Properties predicted by machine learning for materials that may not exist (not calculations).

cadmium sulphide (space group P6$_3$mc, No. 186), P atom occupying a S lattice site, in the growth that favours it most; ML-r2SCAN+rVV10 with HSE06 band edges (remark: further charges may be stable); defect formation energy of the +1 charge state for E$_F$ at the valence band edge 1.0 eV
BaNd2CdTe5 (space group I4/mcm); ML-DFT-r2SCAN; electronic polarizability volume 54 Å³ per formula unit
SmSnSeN (space group P3m1, No. 156), at 300 K; ML-DFT-r2SCAN; frequency at which the normalised accumulated lattice thermal conductivity reaches 50% 48 cm⁻¹
Sr$_2$Pd$_4$Bi$_3$ (space group Cmce, No. 64); ML-DFT-r2SCAN; density of states at the Fermi level with spin-orbit coupling 0.39 per eV per atom